copper magnesium indium sulfide CuMg₂InS₄ in I4̄2m, no. 121, B atom occupying an In lattice site (BIn), optimal growth conditions for forming the defect by ML-r2SCAN with HSE06 band edges (remark: further charges may be stable) -> defect formation enthalpy with the Fermi energy at midgap 0.90 eV
ML HfSe₂/ZrSiS interface by ML-r2SCAN+rVV10 with HSE06 band edges (remark: this method failed a lab check) -> n-type barrier height 0.28 eV
In₂O₃(0001) (corundum type)–Rh(001) interface by ML-r2SCAN+rVV10 with HSE06 band edges -> n-type barrier height -0.16 eV
Al₀.₅Ga₀.₅P₀.₅₆₂₅Sb₀.₄₃₇₅/Al₀.₉₃₇₅Ga₀.₀₆₂₅As, pseudomorphic on GaAs(001) by ML-HSE06 with spin–orbit coupling (remark: this method failed a lab check) -> conduction band offset ΔEc (positive if lower in Al₀.₅Ga₀.₅P₀.₅₆₂₅Sb₀.₄₃₇₅) -0.07 eV
CaPd₂In₂ intermetallic in C2/m, no. 12 by ML-DFT-r2SCAN -> formation energy per atom -0.66 eV/atom
P-62m Pd2Ge(10-11) on Fm-3m MgO(100) by ML-r2SCAN+rVV10 with HSE06 band edges (remark: this method failed a lab check) -> n-type barrier height 3.64 eV
Na₂GeSe₃ in P2₁/c, no. 14, for T = 300 K by ML-r2SCAN+rVV10 -> κL (isotopically pure) 0.69 W/m-K
ZnGeP₂ in I4̄2d, no. 122, C atom occupying a P lattice site (CP) by an ML model of the study of a defect (r2SCAN, against HSE06's band edges) (remark: further charges may be stable) -> defect formation energy (DFE) with EF at the center of the band gap, under defect-favoring growth conditions 1.77 eV
amorphous La57Zr43 oxynitride with 48% N by ML-r2SCAN+rVV10 (remark: a learned potential made the glass) -> formation energy per atom -2.65 eV/atom
Ag(001) on SrF2(110) (fluorite structure) by ML-r2SCAN+rVV10 with HSE06 band edges -> n-type barrier height 4.03 eV
RuPSe in P2₁/c, no. 14, N atom occupying a Se lattice site (NSe) by ML-r2SCAN with HSE06 band edges (remark: further charges may be stable) -> E(0/-) - E_VBM 0.40 eV
PdIn contact on β-Ga₂O₃(2̄01) by ML-r2SCAN with HSE06 band edges (remark: this method failed a lab check) -> n-type barrier height 0.73 eV
paratellurite-structured TeO₂(101)–W(110) interface by ML-r2SCAN+rVV10 with HSE06 band edges -> n-type barrier height 1.86 eV
glassy As₁₁Sb₃₀Se₁₁Si₁₂Te₃₆ by ML-r2SCAN+D3 (remark: a learned potential made the glass) -> estimated gap without tail states 1.17 eV
Nb2Ru5B2Sb in P4/mbm by ML-DFT-r2SCAN -> plasma energy 2.83 eV
Sr₂OF₂ in P4₂/mcm, no. 132 by ML-r2SCAN+rVV10 and HSE06 -> static relative permittivity 7.8
LaAlTl₄In₂S₉ in P1̄, no. 2 by ML-DFT-r2SCAN -> effective mass (holes) 0.91 m₀
rubidium copper iodide RbCu₂I₃ in P1̄, no. 2 by ML-r2SCAN+rVV10 -> effective mass (holes) 3.15 m₀
ZrO₂/crystalline RuN interface by ML-DFT-r2SCAN (remark: a learned potential made the glass; this method failed a lab check) -> EWF 4.30 eV
amorphous SiO2/HfO2 with an oxide layer of 75% Ce and 25% P by ML-DFT-r2SCAN (remark: a learned potential made the glass; this method failed a lab check; the HfO2 is largely crystalline) -> ΔVt -0.562 V
Ga₈SnBi₂ intermetallic in Immm, no. 71 by ML-DFT-r2SCAN -> estimated energy gap 0.00 eV
Pt₇Cu contact on Si(001), with interfacial F by ML-DFT-r2SCAN -> interfacial energy σ -3.36 J m-2
In0.3125Ga0.6875N/Al0.5625Ga0.4375N on InN(0001) by ML-HSE06 with spin–orbit coupling (remark: this method failed a lab check) -> valence band offset ΔEv (positive if lower in Al₀.₅₆₂₅Ga₀.₄₃₇₅N) 0.34 eV
cubic NaBr(100)/cubic GaAs(100) by ML-r2SCAN+rVV10 with HSE06 band edges -> valence band offset ΔEv (positive if lower in GaAs) -2.87 eV
titanium vanadium germanide Ti₂VGe₂ in P4/mbm, no. 127 by ML-DFT-r2SCAN -> plasma energy 2.25 eV
Y2GaN in C2/m by ML-DFT-r2SCAN -> ρ(300 K) 76 uOhm cm
amorphous S20In11Se69 by ML-r2SCAN with HSE06's shift (remark: a learned potential made the glass; this method failed a lab check) -> estimated Eg (Tauc) 1.43 eV
cubic LaSb(100)/fcc Co(111) by ML-r2SCAN+rVV10 (remark: this method failed a lab check) -> work of separation (WoS) 2.09 J m-2
lithium zinc tin telluride Li₂ZnSnTe₄ in Pc, no. 7 by ML-DFT-r2SCAN -> ε∞ (r2SCAN) 6.75
K2Cu2(SeO3)3 in C2/m by ML-DFT-HSE06 -> high-frequency dielectric constant ε∞ 3.11
P-6m2 MoC(11-20) on P31c Si3N4(10-10) by ML-r2SCAN+rVV10 with HSE06 band edges (remark: this method failed a lab check) -> n-type barrier height 3.83 eV
CaCu₄Al intermetallic in F4̄3m, no. 216 by ML-DFT-r2SCAN -> ρ(300 K) 14.5 uOhm cm